Estimates for ideal, clean interfaces

Im-3m Nb(110) on Fd-3m LuRh2(111) | ML-r2SCAN+rVV10 | work of separation: 5.01 J/m²
Zr (10-11) (P6_3/mmc) on Nb2C (100) (Pnma) | ML-r2SCAN+rVV10 | work of separation: 4.4 J/m²